Properties predicted by machine learning for materials that may not exist:

According to ML-r²SCAN+rVV10, Cd2TeSe (P-4m2) has a directionally averaged lattice thermal conductivity κl at 300 K for a monoisotopic composition (Peierls–Boltzmann equation, r2SCAN) of 4 W m⁻¹ K⁻¹.
At the ML-r²SCAN+rVV10 level, Ca3PI3 (R3m, rhombohedral) (at a temperature of 300 K) shows a κL (isotopically pure) of 1.2 W m⁻¹ K⁻¹.
According to ML-r²SCAN+rVV10, Al3PSe6 (P-1, triclinic) has a directionally averaged lattice thermal conductivity κl at 300 K for a monoisotopic composition (Peierls–Boltzmann equation, r2SCAN) of 2.1 W m⁻¹ K⁻¹.
According to ML-r²SCAN, potassium tetrathiovanadate (P-43m, cubic) has a directionally averaged lattice thermal conductivity κl at 300 K for a monoisotopic composition (Peierls–Boltzmann equation, r2SCAN) of 0.5 W m⁻¹ K⁻¹.
At the ML-r²SCAN+rVV10 level, BaCu2GeS4 (I-42m, tetragonal) (at a temperature of 300 K) shows a κL (isotopically pure) of 1.8 W m⁻¹ K⁻¹.
At the ML-r²SCAN level, CoBN2 (R-3m, rhombohedral) (temperature: 300) shows a directionally averaged lattice thermal conductivity κl at 300 K for a monoisotopic composition (Peierls–Boltzmann equation, r2SCAN) of 145 W m⁻¹ K⁻¹.
According to ML-r²SCAN, lithium zirconate (Cmc21, orthorhombic) (temperature: 300) has a directionally averaged lattice thermal conductivity κl at 300 K for a monoisotopic composition (Peierls–Boltzmann equation, r2SCAN) of 8 W m⁻¹ K⁻¹.
At the ML-r²SCAN level, K2NbF7 (P-3) (at 300 K) shows a κL (isotopically pure) of 0.7 W m⁻¹ K⁻¹.